Estimated by a model fitted to DFT

1. body-centered cubic molybdenum(110)/orthorhombic copper diselenide (001) interface: ML-r2SCAN+rVV10 work of separation (WoS) 3.57 J/m2
2. tetragonal potassium azide (112)/orthorhombic silicon disulfide (010) interface: ML-r2SCAN+rVV10 work of separation (WoS) 0.21 J/m2
3. hexagonal YGa2(11-20)/orthorhombic Ba2ZnSb2(010) interface: ML-r2SCAN+rVV10 (remark: this method failed a lab check: work of separation) work of separation (WoS) 0.97 J/m2
4. Pbam Y4C5(010) on Pm-3m MgPd(110): ML-r2SCAN+rVV10 work of separation (WoS) 2.05 J/m2
5. rhombohedral nickel(II) sulfide (02-21)/tetragonal InGaAs2(112) [zincblende (110)] interface: ML-r2SCAN+rVV10 (remark: this method failed a lab check: work of separation) work of separation (WoS) 0.89 J/m2
6. tetragonal diiron boride (101)/hexagonal strontium(10-11) interface: ML-r2SCAN+rVV10 work of separation (WoS) 2.03 J/m2
7. tetragonal dicobalt boride (101)/cubic rubidium sulfide (110) interface: ML-r2SCAN+rVV10 (remark: this method failed a lab check: work of separation) work of separation (WoS) 0.9 J/m2
8. tetragonal hafnium dihydride (101)/hexagonal vanadium aluminum carbide (10-10) interface: ML-r2SCAN+rVV10 work of separation (WoS) 2.05 J/m2
9. nickel(111)/lead fluoride (111): ML-r2SCAN+rVV10 (remark: this method failed a lab check: a work of adhesion's change between two substrates) interfacial cleavage energy 0.84 J/m2
10. ζ-Fe2N-type divanadium carbide (010)/inverse perovskite Ti3InN(111) interface: ML-r2SCAN+rVV10 work of separation (WoS) 4.44 J/m2
11. calcium ferrite-type strontium indate (101)/trigonal magnesium bromide (0001) interface: ML-r2SCAN+rVV10 work of separation (WoS) 0.22 J/m2
12. cubic ZrIr3(110)/cubic cadmium telluride (110) interface: ML-r2SCAN+rVV10 (remark: this method failed a lab check: work of separation) work of separation (WoS) 2 J/m2
13. tetragonal titanium trialuminide (001)/cubic beryllium selenide (100) interface: ML-r2SCAN+rVV10 (remark: this method failed a lab check: work of separation) work of separation (WoS) 2.12 J/m2
14. rhombohedral trinickel diselenide (10-11)/cubic aluminum phosphide (110) interface: ML-r2SCAN+rVV10 (remark: this method failed a lab check: work of separation) work of separation (WoS) 0.78 J/m2
15. hexagonal PtSn(10-10)/scheelite-type SrZnF4(101) interface: ML-r2SCAN+rVV10 (remark: this method failed a lab check: work of separation) work of separation (WoS) 0.77 J/m2
16. I4/mmm TaNi2(110) on Fd-3m SrPd2(100): ML-r2SCAN+rVV10 work of separation (WoS) 2.95 J/m2
17. P-3m1 Co2AlSi2(0001) on Pnma Ni2Si(001): ML-r2SCAN+rVV10 work of separation (WoS) 3.2 J/m2
18. face-centered cubic platinum(111)/orthorhombic iridium monosilicide (010) interface: ML-r2SCAN+rVV10 work of separation (WoS) 4.02 J/m2
19. body-centered cubic tungsten(100)/hexagonal lithium peroxide (0001) interface: ML-r2SCAN+rVV10 (remark: this method failed a lab check: work of separation) work of separation (WoS) 6.41 J/m2
20. face-centered cubic actinium(100)/cubic gallium arsenide (100) interface: ML-r2SCAN+rVV10 (remark: this method failed a lab check: work of separation) work of separation (WoS) 2.71 J/m2
21. P63/mmc Ti3Al(10-10) on R-3m RbNdSe2(10-14): ML-r2SCAN+rVV10 (remark: this method failed a lab check: work of separation) work of separation (WoS) 1.55 J/m2
22. Pm-3m MgAu(111) on R-3m RbTbS2(10-14): ML-r2SCAN+rVV10 (remark: this method failed a lab check: work of separation) work of separation (WoS) 0.9 J/m2
23. cubic tantalum nitride (100)/tetragonal Zr5Te4(110) interface: ML-r2SCAN+rVV10 work of separation (WoS) 1.34 J/m2
24. C2/c Cu6Sn5(100) on Pm-3m LaSn3(100): ML-r2SCAN+rVV10 work of separation (WoS) 1.52 J/m2
25. hexagonal copper scandium oxide (10-10)/hexagonal zinc oxide (0001)A interface: ML-r2SCAN+rVV10 work of separation (WoS) 1.73 J/m2
26. Cmcm BaZnOS(010) on I4/mmm SnF4(001): ML-r2SCAN+rVV10 work of separation (WoS) 0.48 J/m2
27. tetragonal Ba3In2O6(001)/cubic cobalt chromite (100) interface: ML-r2SCAN+rVV10 work of separation (WoS) 1.57 J/m2
28. tetragonal niobium phosphide (101)/orthorhombic platinum digermanide (010) interface: ML-r2SCAN+rVV10 work of separation (WoS) 2.29 J/m2
29. cubic niobium-tin(100)/tetragonal manganese aluminum (001) interface: ML-r2SCAN+rVV10 work of separation (WoS) 3.84 J/m2
30. C2/c Cu6Sn5(110) on P4/mmm Ca3BN3(110): ML-r2SCAN+rVV10 (remark: this method failed a lab check: work of separation) work of separation (WoS) 1.31 J/m2
31. rhombohedral LaCuO2(01-12)/rhombohedral thallium antimony telluride (0001) interface: ML-r2SCAN+rVV10 work of separation (WoS) 0.34 J/m2
32. P4/mmm Sr2Nb5O9(001) on P-3m1 Mg3Sb2(0001): ML-r2SCAN+rVV10 (remark: this method failed a lab check: work of separation) work of separation (WoS) 1.34 J/m2